# Properties predicted by machine learning (not calculations)

* Cu(NO3)2 in P21/c, #14: ML-r2SCAN+rVV10 ⟨ω_ph⟩ 569 cm^-1
* AgGaCr4S8 in F-43m: ML-r2SCAN ⟨ω_ph⟩ 243 cm^-1